According to ML-DFT (r2SCAN), amorphous Al₂O₃ covered by largely disordered Cu₃Zr (remark: a learned potential made the glass) has an ideal work of separation with unrelaxed surfaces of 2.90 J/m^2.
According to ML-DFT (r2SCAN), AlMo on amorphous ZrO2 (remark: a learned potential made the glass) has an ideal work of separation with unrelaxed surfaces of 2.27 J/m^2.